Output of a DFT surrogate for real and hypothetical materials.

With ML-r2SCAN+rVV10, we obtain for Ni(111)/Bi2O3(010) (remark: this method failed a lab check) a contact angle (CA) of 125 deg.
Calculations on Zn(0001)/AlPO4(10−12) with ML-r2SCAN+rVV10 (remark: this method failed a lab check) yield a contact angle (CA) of 122 deg.
Calculations on Au(111)/Ta2O5(110) with ML-r2SCAN+rVV10 (remark: this method failed a lab check) yield a contact angle (CA) of 114 deg.
With ML-r2SCAN+rVV10, we obtain for Li(110)/SnO2(100) (remark: this method failed a lab check) a contact angle (CA) of 0 deg.